Compound	Symmetry	System	Theory	Remark	Result
Sr2SF2	I4/mmm	F vacancy	ML-HSE	further charges may be stable	(+/0) CTL below the CBM 1.5 eV
Li3Y3HfS8	R-3m	-	ML-r²SCAN	-	predicted SOC-corrected minimum direct gap 2.1 eV